Estimates, from a fitted model

# ML-estimated total thermal conductivity [W/m·K]; ML-estimated enthalpy of formation from the elements [eV/at.]
Ca1.008Mg0.984Fe0.005Mn0.0026Zn0.0004C2O6 5.7 -2.39
Zn0.93Be0.07Se 6.4 -0.87
Mo2PdS6 18.8 -0.64
ordered Cd2Sn0.75Ge0.25 22.6 -0.01
NbFeAl (F-43m) 9.5 -0.32
Ag3AsSe4 (Pmn21) 0.357 -0.11
KTm6SbO11 1.81 -3.42
K8Hf3TiZn3S15 0.80 -1.54
FePdO3 8.8 -1.12
Al2Si2O7 (C2/m) 10.3 -3.27
ordered Al0.8Ga0.2N 27.3 -1.47
Zn9BSb6P 2.07 -0.12
Y0.04Zr0.96O1.926 5.1 -3.81
Gd3FeO6 3.56 -3.30
Co2O(SO4)2 4.18 -1.42
Te1.7NbS0.3 1.85 -0.62